Estimated by a model fitted to DFT

P63/mmc Ti(10-10) on P-62m TaN(11-20)
functional: ML-estimated r²SCAN+rVV10
work of separation: 5.06 J m⁻²

film of I4/mcm Ta$_2$Si(211) on R-3m RbNdS$_2$(10-14)
functional: ML-estimated r²SCAN+rVV10
remark: this method failed a lab check: work of separation
work of separation: 1.18 J m⁻²

film of P6$_3$mc GaN(0001)A on P-3m1 Er$_2$O$_2$Se(0001)
functional: ML-estimated r²SCAN+rVV10
work of separation: 2.16 J m⁻²

film of F-43m TiNiSn(110) on Pm-3m Sr$_3$BiN(110)
functional: ML-estimated r²SCAN+rVV10
work of separation: 1.52 J m⁻²

film of Fm-3m Cu(110) on Pa-3 PtAs$_2$(110)
functional: ML-estimated r²SCAN+rVV10
remark: this method failed a lab check: work of separation
work of separation: 2.53 J m⁻²

film of Ba(110) on Ti-ended orthorhombic perovskite-structured CaTiO$_3$(010)
functional: ML-estimated r²SCAN+rVV10
remark: this method failed a lab check: a work of adhesion's change between two substrates
work of separation: 1.59 J m⁻²

Fm-3m Pt(110) on Pnnm RuAs2(010)
functional: ML-estimated r²SCAN+rVV10
remark: this method failed a lab check: work of separation
work of separation: 2.9 J m⁻²

film of P6/mmm HfB$_2$(11-20) on R-3m B$_6$O(01-12)
functional: ML-estimated r²SCAN+rVV10
remark: this method failed a lab check: work of separation
work of separation: 4.14 J m⁻²

film of Pm-3m PdCu$_3$(100) on F-43m GaP(100)
functional: ML-estimated r²SCAN+rVV10
remark: this method failed a lab check: work of separation
work of separation: 2.86 J m⁻²

I4/mcm W5Si3(101) on Pbcn Mo2C(010)
functional: ML-estimated r²SCAN+rVV10
work of separation: 5.5 J m⁻²

film of Fm-3m Ir(110) on I4/m Zr$_5$Te$_4$(110)
functional: ML-estimated r²SCAN+rVV10
work of separation: 3.06 J m⁻²

P21/m V2O5(001) on P-3m1 Ac2O3(01-11)
functional: ML-estimated r²SCAN+rVV10
work of separation: 1.56 J m⁻²